Crystal  Symmetry  Case  Method  Remark  Result
F-43m ZnTe(110) with a Fd-3m NdPt2(110) overlayer  -  -  ML-r2SCAN+rVV10 with HSE06 band edges  this method failed a lab check; 4f levels left out  n-SBH 1.18 eV
O6 Ru2 Ti1  No. 34  -  ML-DFT-r2SCAN  -  modulus of elasticity in shear 101 GPa
Dy1 Ga1 Sn1 (11-20)  No. 194  -  ML-DFT-r2SCAN  -  work function Φ 4.18 eV
Ti2SiC MAX phase  -  neutral Vac_Si center, Si-rich growth conditions  ML-DFT-r2SCAN  -  formation energy E_f 2.14 eV